Surrogate-model predictions for materials that may not exist:

[ML-r2SCAN+rVV10 with HSE06 band edges] WSe2 monolayer/Td-MoTe2 (remark: this method failed a lab check): Schottky barrier Φ_n = 1.21 eV
[ML-r2SCAN+rVV10 with HSE06 band edges] Cd1 In4 P4 Se1 [No. 160], Se-site N, in the growth that favours it most (remark: further charges may be stable): formation energy for E_F in the middle of the band gap = 2.21 eV
[ML-r2SCAN+U] O6 Pu1 U1 V1 [No. 163]: electron effective mass m* = 10.2 m_0
[ML-r²SCAN] Pd1 Si3 Zr2(212) surface [No. 111]: γ_surf = 1.65 J/m^2
[ML-r2SCAN+rVV10] Al1 Ba2 S5 Sb1 [No. 36]: electron effective mass m* = 0.68 m_0
[ML-HSE] Gd1 Mg1 O4 [No. 2]: electronic part of the relative permittivity (ε_el) = 3.37
[ML-r2SCAN+rVV10 with HSE06 band edges] thortveitite-type Sc2Si2O7(111)/Pt3Sn(111) interface: Schottky barrier Φ_n = 2.74 eV
[an ML model of a learned potential] a-As48Ga17S35: ρ = 3.89 g/cm^3
[ML-r²SCAN] As2 Ca1 Cu2 Mg1 [No. 11] (remark: without LO-TO splitting): highest phonon wavenumber at q = 0 (without LO–TO splitting) = 274 cm-1
[ML-r²SCAN] Cu3 Pt7 [No. 12], neutral vacancy on the Pt sublattice, Pt-rich: formation energy = 1.02 eV
[ML-r2SCAN+rVV10] K2 S1(111) surface [No. 225]: ionization energy = 3.36 eV
[an ML model of a dielectric-dependent hybrid + SOC] CaTiO3/SrZrxHf1−xO3 (x = 0.5) interface on a (001) BaHf0.25Ti0.75O3 substrate (remark: this method failed a lab check): conduction band discontinuity ΔE_c (positive if higher in SrZr0.5Hf0.5O3) = 1.88 eV
[ML-r2SCAN+rVV10 with HSE06 band edges] Pnma Ca2GeO4(101) on F-43m BeTe(100): valence band discontinuity ΔE_v (positive if higher in Ca2GeO4) = -3.62 eV
[ML-RPBE] C7H12O10PbS(001) surface [No. 2]: H adsorption energy (RPBE) = 0.71 eV
[ML-r2SCAN+rVV10] Ba3MgNb2O9(10-12) on a SrZnO2(100) substrate (remark: this method failed a lab check): work of separation per unit area = 1.41 J/m^2
[ML-r²SCAN] Al4 Cd3 Se15 Zn7 [No. 8]: hole effective mass m_p* = 1.03 m_0